Surrogate-model predictions

ML-estimated HSE06 predicts that the H interstitial adjacent to an interstitial Cl atom in 4H-SiC in P63mc (remark: shallow levels aren't counted) has a ε(0/-2) referenced to the valence band edge of 3.09 eV.
ML-HSE06 predicts that a nearest-neighbor pair of lanthanum on the hafnium site and iodine substituting for oxygen in m-HfO2 (remark: shallow levels aren't counted) has a +4/+2 level, VBM-referenced of 0.73 eV.
ML-estimated HSE06 gives an extra Cu atom between lattice sites paired with substitutional C on the O site at nearest-neighbour distance in monoclinic ZrO2 in P21/c (remark: shallow levels aren't counted) a +2/0 level, VBM-referenced of 2.64 eV.